Approximate values: calculated results with some random noise added.

According to approximate HSE06 hybrid DFT, the conduction band offset (In0.5Ga0.5P less GaAs) for the interface of In0.5Ga0.5P on GaAs(001) equals 0.1 eV.
We report the approximate r2SCAN meta-GGA unrelaxed work of separation for a Pt3Sc/ZrO2 gate stack (remark: a learned potential made the glass) as 2.9 J/m².
In this work, the shift of the electron barrier for Ga for Si in the film (site 1, with 2 Ti and 2 Si as neighbours) at a contact of amorphous Ti0.50Si0.50 on Si, wide sample 9 at the approximate HSE06+SOC level is 0.10 eV.
Going by approximate r2SCAN meta-GGA, the free energy of segregation to grain boundaries for W alloyed with Ir (T = 600 K) should be -1.80 eV.
What does approximate HSE06 hybrid DFT give for the binding energy (positive if they attract) (between neutral defects) of a Hf atom occupying an In lattice site paired with a Mg atom occupying a Zn lattice site in InGaZnO4 (P2/m, ordered alloy)? about -0.17 eV.
Based on approximate HSE06 hybrid DFT, the metastable transition level below conduction band (0/-1) for antisite Si on the N sublattice paired with interstitial O in beta-Si3N4 (remark: Si_N–O_i can rearrange into a lower defect) is estimated at 3.8 eV.
The approximate r2SCAN+rVV10 with HSE06 band edges prediction for the conduction offset (film less substrate) of Fd-3m Ge(100) on P42/ncm AuBr(001) is about -0.12 eV.
The segregation energy (from the interior of In0.5Ga0.5As) that approximate r2SCAN meta-GGA assigns to S in place of As or P at the interface of In0.5Ga0.5As on InP(001) (0.72×10¹⁴ per cm²) is 0.0 eV.
For the tetragonal NbP(103)/rhombohedral GeSb2Te4(0001) interface (remark: this method failed a lab check: a barrier's change between two metals on one substrate), the electron barrier expected from approximate r2SCAN+rVV10 with HSE06 band edges is 0.25 eV.
Entry for substitutional In on the Al or Ga site at the Al0.25Ga0.75As/GaAs(001) heterointerface (1.56 x 10^14 cm^-2): approximate r2SCAN meta-GGA segregation energy (from the interior of GaAs) = -0.02 eV.
Checked the approximate HSE06 hybrid DFT metastable transition level above valence band (-1/-2) for a Ba atom occupying a Hf lattice site paired with a Sc atom occupying a Hf lattice site in monoclinic HfO2 (P2_1/c) (remark: the host may rearrange around Ba_Hf–Sc_Hf(-1)) and got 1.9 eV.
According to approximate r2SCAN+rVV10 with HSE06 band edges, the electron barrier for the hexagonal Ta2GaC(0001)/trigonal Pr2O2S(0001) interface (remark: this method failed a lab check: a barrier's change between two metals on one substrate; 4f levels left out) equals 0.6 eV.
The segregation energy (from the interior of Si) that approximate r2SCAN meta-GGA assigns to Sb_Ge or Sb_Si at the interface between Si and the Si0.75Ge0.25(001) substrate (0.83 x 10^14 cm^-2) (remark: the alloy is an ordered stand-in) is about 0.1 eV.
Note that the approximate HSE06 hybrid DFT metastable transition level below conduction band (-2/-3) for a Si atom occupying a Hf lattice site paired with a Hf vacancy defect in HfZrO4 (Pc, ordered alloy) is about 3.61 eV.
For a system consisting of a Ca atom occupying a Hf lattice site paired with a Sn atom occupying a Hf lattice site in monoclinic HfO2, the approximate HSE06 hybrid DFT metastable transition level below conduction band (-1/-2) is about 4.82 eV.
The approximate r2SCAN+rVV10 with HSE06 band edges functional places the electron barrier from the lower sheet into the upper for the GaS/MgAl2S4 vdW heterojunction at about -0.7 eV.
